# A fitted model's guesses for materials that may not exist

ML-r2SCAN predicts that Cu₃In₂TiO₆ in C2/m, no. 12 has an electronic permittivity by r2SCAN of 6.32.

ML-r²SCAN+U and HSE06 predicts that MgCrTi(WO₄)₃ in Fmm2, no. 42 has an electronic permittivity of 6.27.